tetragonal Sc4NiAg3 (P4/mmm, No. 123) / ML-r²SCAN / atomic volume 18.8 Å³ per atom
tetragonal YRh2Zn2Ga (P4/mmm, No. 123) / ML-r²SCAN / elastic constant C12 102 GPa